sinoite (disilicon dinitride oxide), C_N
functional: ML-DFT-HSE06
remark: further charges may be stable
ε(1+/0) − Ev: 0.11 eV

a-Al2O3-SiO2-SrO (31.8 mol% SiO2 and 16.7 mol% SrO, balance Al2O3)
functional: ML-r2SCAN with HSE06's shift
remark: a learned potential made the glass; this method failed a lab check
predicted Tauc bandgap Eg: 5.85 eV

CoPt on a-HfO2
functional: ML-DFT-r2SCAN
remark: a learned potential made the glass
unrelaxed W_sep: 1.79 J/m2

YRu2Ge20 (Fd-3m)
functional: ML-DFT-r2SCAN
K0: 86 GPa

In2Au8Ca (#12)
functional: ML-DFT-r2SCAN
plasma energy: 5.40 eV

cubic LaAlO3(110)/BaSiO3(001) heterointerface
functional: ML-r2SCAN+rVV10 with HSE06 band edges
hole barrier from LaAlO3 into BaSiO3: 0.68 eV

Si2PdSe2O8 (#2)
functional: ML-DFT-r2SCAN
clamped-ion dielectric permittivity ε(∞): 3.18

Mo3Cr on amorphous ZrO2
functional: ML-DFT-r2SCAN
remark: a learned potential made the glass; this method failed a lab check
effective work function (EWF): 4.00 eV

amorphous Hf64H19N17 at 1.966 g/cm³
functional: ML-r2SCAN+rVV10
remark: a learned potential made the glass
energy of formation: -0.74 eV per atom

ZnCsAs (#194), (0001) slab, from the bulk band edges
functional: ML-r2SCAN+rVV10
ionization potential (IP): 1.72 eV

Ag2Bi2TeSeO2 (C2/c)
functional: ML-DFT-r2SCAN
K0: 55 GPa

amorphous Si51Y26Yb12Al11 oxynitride with 5% N
functional: ML-DFT-r2SCAN
remark: a learned potential made the glass
ΔEf: -3.10 eV per atom

Cu4Al3Ge (R3)
functional: ML-r2SCAN, quasi-harmonic to first order
r2SCAN-calculated average linear thermal expansivity at T = 300 K: 17.0 ppm/°C

La0.5Y0.5Al0.5In0.5O3/PbTi0.25Ge0.75O3 on NdGaO3(001)
functional: an ML model of a dielectric-dependent hybrid+SOC
remark: this method failed a lab check
electron barrier from La0.5Y0.5Al0.5In0.5O3 into PbTi0.25Ge0.75O3: -2.53 eV

SrSiSbN (#9), Sb_Si
functional: ML-r2SCAN with HSE06 band edges
remark: further charges may be stable
acceptor ionization energy (0/1-): 0.99 eV

Au3NiMg4 (#139), (100) slab
functional: ML-DFT-r2SCAN
γ_surf: 1.05 J/m2

InGeTe (#166)
functional: ML-DFT-r2SCAN
K0: 22.2 GPa

GaAs/Al0.5625Ga0.4375As0.8125P0.1875 on Al0.875Ga0.125As(001)
functional: ML-HSE06+SOC
remark: this method failed a lab check
hole barrier from GaAs into Al0.5625Ga0.4375As0.8125P0.1875: 0.39 eV

Zn3MnVN4 (P31m)
functional: ML-DFT-r2SCAN
shear modulus μ: 54 GPa

TlRaO3 (Pm-3m), neutral Tl vacancy, Tl-rich
functional: ML-DFT-r2SCAN
energy of formation: 3.74 eV

Ir3Ba6N2O (#143)
functional: ML-r2SCAN+rVV10
K0: 55 GPa

BeCd3S4 (#31)
functional: ML-DFT-HSE06
predicted VBM–CBM gap: 2.77 eV

Hg2Cd3Se5 (Cmc21)
functional: ML-r2SCAN and r2SCAN+rVV10
clamped-ion dielectric permittivity ε(∞): 8.5

Cs2NpO4(O2) (Immm)
functional: ML-DFT-r2SCAN
clamped-ion permittivity ε∞ computed with the r2SCAN functional: 3.25